| crystal | space group | functional | remark | result |
|---|---|---|---|---|
| KYW3O8 | P3m1 | ML-r²SCAN+U | - | elastic stiffness constant C12 99 GPa |
| Na2AsTeS2 | C2/m | ML-r²SCAN with spin–orbit coupling | - | r2SCAN band gap with spin-orbit coupling 1.38 eV |
| TiMnAl2FeAg2 | P3m1 | ML-r²SCAN | - | hyperbolic bandwidth 0.000 eV |
| TlGeSe3 | Pbca | ML-r²SCAN+rVV10 | - | upper limit of the phonon spectrum 319 1/cm |
| LaGa2Cu7Pt2 | Pnma | ML-r²SCAN | - | ε2 at 633 nm 15.7 |
| V4Ir6O19 | I23 | ML-r²SCAN | - | E(lowest non-FM order) − E(FM) 0 meV per magnetic atom |
| Sc6Ta2Zn9Sn9W4 | P4/nmm | ML-r²SCAN | probably metallic, and in good metals electrons carry most of the heat | glass limit of κ_lat 0.746 W/(m K) |
| In7CoSi14Ni14Pt | P2/c | ML-r²SCAN | - | Pugh ratio (K/G) 2.24 |